# Learned estimates of DFT results for known or invented materials (not simulated directly)

orthorhombic perovskite-type SrSnO₃(001)–Mo(110) interface | ML-r2SCAN+rVV10 (remark: this method failed a lab check) | separation work 3.14 J m-2
delafossite-type PtCoO₂(11−20)–Sn(100) interface | ML-r2SCAN+rVV10 (remark: this method failed a lab check) | separation work 1.75 J m-2
Ta-terminated ε-Fe2N-type Ta₂N(10−11)–CuZn(110) interface | ML-r2SCAN+rVV10 (remark: this method failed a lab check) | separation work 3.86 J m-2
rock salt-type VN(001)–Cu(001) interface | ML-r2SCAN+rVV10 (remark: this method failed a lab check) | separation work 1.88 J m-2
Mo-terminated cubic perovskite-type SrMoO₃(001)–Sn(100) interface | ML-r2SCAN+rVV10 (remark: this method failed a lab check) | separation work 1.18 J m-2
Ag(111) on Sr-ended SrVO3(001) (cubic perovskite structure) | ML-r2SCAN+rVV10 (remark: this method failed a lab check) | separation work 0.91 J m-2
SiC(110) (zinc blende type)–Ir(111) interface | ML-r2SCAN+rVV10 (remark: this method failed a lab check) | separation work 4.02 J m-2
orthorhombic perovskite-type YAlO₃(010)–Pb(111) interface | ML-r2SCAN+rVV10 (remark: this method failed a lab check) | separation work 1.20 J m-2